Predictions of a model fitted to DFT for real and hypothetical materials (not calculations)

When K2USn3Ge2O14 (P42/m, no. 84) is calculated with ML-r2SCAN meta-GGA, the static dielectric constant ε0 is 11.3. When Ta2Ge9O8F12 (Pnma, no. 62) is calculated with ML-r²SCAN+rVV10, the electron effective mass m* is 4.4 m_e. We ran ML-r²SCAN+rVV10 on Fe–Zr–Si–B glass (37 at.% Fe, 6 at.% Zr, 41 at.% Si and 16 at.% B, ρ = 2.195 g/cm³) (remark: a learned potential made the glass) and found that its modulus of elasticity is 175 GPa. We ran ML-BEEF-vdW, on RPBE's structures on the (100) surface of V2FeAl (F-43m) and found that its CO adsorption energy (BEEF-vdW) is -2.42 eV. We ran ML-r2SCAN meta-GGA on Ti6Ga2O (P-3m1, no. 164) (remark: without LO-TO splitting) and found that its highest phonon wavenumber at q = 0 (without LO–TO splitting) is 473 1/cm. When aluminum calcium oxide glass (Ca/(Al+Ca) = 0.21) is calculated with ML-r²SCAN+rVV10 (remark: a learned potential made the glass), the energy of formation from the elements is -3.27 eV/atom. We ran ML-DFT (PBEsol) on the Sc2Nb3Ru9Al (130) surface (Imma, no. 74) and found that its E_surf is 2.65 J m⁻². When Yb3Ge5 on 6H-SiC(000-1) is calculated with ML-r²SCAN with HSE06 band edges (remark: this method failed a lab check), the barrier height ΦBn is 2.29 eV. We ran ML-r²SCAN+rVV10 on Ba4Sr8As3O3 (Cm, no. 8) and found that its heat of formation is -1.53 eV/atom. When the Cs2Se4O9 (001) surface (I-42d, no. 122) is calculated with an ML model of the study of adsorption in HSE06 (starting from r²SCAN's structures), the OH adsorption energy (HSE06) is 2.07 eV. When the PuScCa2 (101) surface (Pnma, no. 62) is calculated with an ML model of the study of adsorption in HSE06 (starting from r²SCAN's structures), the CO adsorption energy (HSE06) is -2.54 eV. We ran ML-r²SCAN+rVV10 on the SiS2 (100) surface (P21/c, no. 14) and found that its VBM depth below vacuum is 6.76 eV.